AgCd2HoSe2S2 [Cm]; ML-r2SCAN and r2SCAN+rVV10; total (electronic + ionic) dielectric constant: 12.4
monoclinic TiAlMo [Cm]; ML-r2SCAN; estimated electronic band gap: 0.00 eV
BaPt2Bi2 [Fddd]; ML-HSE06; estimated electronic band gap: 0.00 eV
Rb2Mg2TiAs7Pd9 [P-6]; ML-r2SCAN+rVV10; G: 24.0 GPa